Machine-learning estimates, not calculations

When a film of HoHg(110) [Pm-3m] on FeAl6(100) [Cmcm] is calculated with estimated r2SCAN+rVV10, the ideal work of separation is 2.38 J/m^2.
We ran estimated r2SCAN+rVV10 on a film of MgPd(110) [Pm-3m] on ThRh3(100) [Pm-3m] and found that its ideal work of separation is 3.11 J/m^2.
We ran estimated r2SCAN+rVV10 on a film of copper germanide (001) [Pmmn] on indium(110) [I4/mmm] and found that its ideal work of separation is 1.68 J/m^2.
We ran estimated r2SCAN+rVV10 on a film of niobium(100) [Im-3m] on hafnium(10-11) [P6_3/mmc] and found that its ideal work of separation is 4.08 J/m^2.
We ran estimated r2SCAN+rVV10 on a film of silver thiophosphate (010) [Pmn2_1] on aluminum phosphide (111)B [F-43m] and found that its ideal work of separation is 0.53 J/m^2.
When a film of Co2MnGa(110) [Fm-3m] on LaCuO2(01-12) [R-3m] is calculated with estimated r2SCAN+rVV10 (remark: this method failed a lab check: work of separation), the ideal work of separation is 1.48 J/m^2.
When a film of aluminum arsenide (110) [F-43m] on rubidium hexachlorostannate (110) [Fm-3m] is calculated with estimated r2SCAN+rVV10, the ideal work of separation is 0.32 J/m^2.
When a film of AlTi4N3(0001) [P6_3/mmc] on cesium lead bromide (010) [Pnma] is calculated with estimated r2SCAN+rVV10 (remark: this method failed a lab check: work of separation), the ideal work of separation is 2.01 J/m^2.
We ran estimated r2SCAN+rVV10 on Immm CsS(010) on R-3m Ca2AsI(0001) and found that its ideal work of separation is 0.18 J/m^2.
When a film of nickel(001) on sodium oxide (111) is calculated with estimated r2SCAN+rVV10 (remark: this method failed a lab check: a work of adhesion's change between two substrates), the ideal work of separation is 0.68 J/m^2.
When Pm-3m ScPt(111) on Fm-3m TbAs(100) is calculated with estimated r2SCAN+rVV10, the ideal work of separation is 1.85 J/m^2.
When a film of molybdenum(100) [Im-3m] on calcium sulfide (100) [Fm-3m] is calculated with estimated r2SCAN+rVV10 (remark: this method failed a lab check: work of separation), the ideal work of separation is 1.45 J/m^2.
We ran estimated r2SCAN+rVV10 on Cmcm Pd3Te2(110) on Fm-3m CeO2(111) (remark: this method failed a lab check: work of separation) and found that its ideal work of separation is 0.83 J/m^2.
When Fm-3m Pt(111) on I4/mcm Cr5B3(001) is calculated with estimated r2SCAN+rVV10, the ideal work of separation is 5.96 J/m^2.
We ran estimated r2SCAN+rVV10 on Pnma Ru4Si3(001) on P4/mmm FePt(001) and found that its ideal work of separation is 4.11 J/m^2.
When a film of iron rhodium (100) [Pm-3m] on HfMo2(100) [Fd-3m] is calculated with estimated r2SCAN+rVV10, the ideal work of separation is 4.42 J/m^2.
When a film of iron palladium (001) [P4/mmm] on bismuth metasilicate (110) [Cmc2_1] is calculated with estimated r2SCAN+rVV10 (remark: this method failed a lab check: work of separation), the ideal work of separation is 2.26 J/m^2.
When Cmcm Pd3Te2(110) on R-3m Bi(0001) is calculated with estimated r2SCAN+rVV10, the ideal work of separation is 0.85 J/m^2.
When a film of vanadium aluminum carbide (0001) [P6_3/mmc] on cesium chloride (100) [Pm-3m] is calculated with estimated r2SCAN+rVV10 (remark: this method failed a lab check: work of separation), the ideal work of separation is 0.93 J/m^2.
When a film of ruthenium dioxide (100) [P4_2/mnm] on yttrium fluoride (010) [Pnma] is calculated with estimated r2SCAN+rVV10 (remark: this method failed a lab check: work of separation), the ideal work of separation is 1.5 J/m^2.
We ran estimated r2SCAN+rVV10 on R-3 CaMgC2O6(10-14) on R-3m BaGeF6(01-12) and found that its ideal work of separation is 0.72 J/m^2.
We ran estimated r2SCAN+rVV10 on P63/mcm Hf5Ge3(10-10) on Pnma Bi2S3(100) (remark: this method failed a lab check: work of separation) and found that its ideal work of separation is 2.6 J/m^2.
We ran estimated r2SCAN+rVV10 on Pm-3m NbIr3(100) on F-43m ScPtSb(100) (remark: this method failed a lab check: work of separation) and found that its ideal work of separation is 3.25 J/m^2.
We ran estimated r2SCAN+rVV10 on Cmcm ScGe(001) on R-3m Bi3Se4(0001) and found that its ideal work of separation is 1.23 J/m^2.
We ran estimated r2SCAN+rVV10 on Pm-3m RuAl(111) on Cmcm HfSi2(001) and found that its ideal work of separation is 4.88 J/m^2.
We ran estimated r2SCAN+rVV10 on P63/mmc NiAs(10-10) on P-3m1 Ge2As2Te5(0001) (remark: this method failed a lab check: work of separation) and found that its ideal work of separation is 0.42 J/m^2.
When a film of ruthenium dioxide (110) [P4_2/mnm] on LuMg(110) [Pm-3m] is calculated with estimated r2SCAN+rVV10, the ideal work of separation is 5.38 J/m^2.
We ran estimated r2SCAN+rVV10 on a film of CuAu(110) [P4/mmm] on dititanium nitride (110) [P4_2/mnm] and found that its ideal work of separation is 3.64 J/m^2.
When a film of strontium metatantalate (001) [Pnma] on strontium orthovanadate (01-12) [R-3m] is calculated with estimated r2SCAN+rVV10, the ideal work of separation is 1.06 J/m^2.
We ran estimated r2SCAN+rVV10 on a film of copper indium oxide (01-12) [R-3m] on lead telluride (110) [Fm-3m] and found that its ideal work of separation is 0.62 J/m^2.
We ran estimated r2SCAN+rVV10 on a film of zirconium disilicide (021) [Cmcm] on VIr3(110) [Pm-3m] and found that its ideal work of separation is 4.69 J/m^2.
We ran estimated r2SCAN+rVV10 on a film of tantalum disulfide (0001) [P6_3/mmc] on beryllium sulfide (111)B [F-43m] (remark: this method failed a lab check: work of separation) and found that its ideal work of separation is 0.69 J/m^2.